Machine-learning estimates, not calculations

## cubic MgAu(111)/rhombohedral KPrTe2(0001) interface
ML-estimated r2SCAN+rVV10 results
remark: this method failed a lab check: work of separation
interface separation energy: 0.6 J m⁻²